In place of calculations or measurements, all entries below give a machine-learned model's estimate of what the named method would yield. Some random noise has been added.

In the surrogate r2SCAN description of Rh(111) in contact with IrO2(101) (rutile structure) across an interface containing 1/4 ML of B (remark: not checked against measurements), the relaxed work of separation (cost per unit area of detaching the film, with the impurity on the more favourable face) is 2.2 J/m².
Entry for the Ca(111)-on-Al-ended 211 MAX-type V2AlC(0001) interface carrying 9.6e14 F atoms per square centimetre (remark: this method has passed no lab check, and failed one on pairs that react): surrogate r2SCAN+rVV10 interfacial work of separation (both surfaces relaxed, impurity retained by the one that binds it more strongly) = 1.6 J/m².
[surrogate r2SCAN] The work of separation (relaxed separated slabs minus the joined interface, per unit area, with the impurity on its preferred side) for the CuAu(101)/Ti-ended aluminium diboride-type TiB2(0001) stack with 10.5 atoms of H per square nanometre between the layers (remark: not checked against measurements) is about 1.35 J/m2.
In surrogate r2SCAN, the relaxed work of separation (impurity left on the energetically preferred surface) associated with ZrO2-ended cubic perovskite-type BaZrO3(001) coated with Os(0001), with 1.2e15 atoms/cm² of N at the boundary (remark: not checked against measurements) is 0.1 J/m2.
With surrogate r2SCAN, the relaxed film-substrate work of separation for ZrO2(001) (baddeleyite structure) covered first with F impurities at 9.3e14 cm⁻² and then with Au(111) (remark: not checked against measurements) is 1.40 J/m2.
Q: What is the surrogate r2SCAN+rVV10 interfacial work of separation (both surfaces relaxed, impurity retained by the one that binds it more strongly) for the Pt(001)/antifluorite-type Li2O(110) boundary decorated with 1.1e15 atoms/cm² of H (remark: this method failed a lab check: a work of adhesion's change between two substrates)? A: 1.84 J/m².
The entry for an interface holding 7.8e14 Cr atoms per square centimetre between Pt(001) and fluorite-type SrF2(111) (remark: not checked against measurements) records the surrogate r2SCAN relaxed work of separation as 0.7 J/m².
For a system consisting of Ag(111) bonded to rock salt-type SrO(001) with Cl impurities at 1.1e15 cm⁻² in between (remark: not checked against measurements), the surrogate r2SCAN work of separation (relaxed separated slabs minus the joined interface, per unit area, with the impurity on its preferred side) is about 0.47 J/m2.
The surrogate r2SCAN data give the work of separation for Pt(001) on HfSiO4(100) (zircon structure) with 0.20 ML of O trapped beneath the film (remark: not checked against measurements) as 0.9 J/m².
In surrogate r2SCAN, the film-substrate work of separation (including relaxation, with the impurity remaining on the surface where it is more stable) associated with MoB2(10-14) (rhombohedral MoB2 structure) covered first with an amount of B equivalent to 0.80 ML and then with Sn(100) (remark: not checked against measurements) is 1.48 J/m2.
Going by surrogate r2SCAN+rVV10, the film-substrate work of separation (including relaxation, with the impurity remaining on the surface where it is more stable) for an overlayer of Os(0001) on tetragonal zirconia-type HfO2(101) with 8.9 Mn atoms per square nanometre at the buried interface (remark: this method failed a lab check: a work of adhesion's change between two substrates) should be 2.6 J/m².
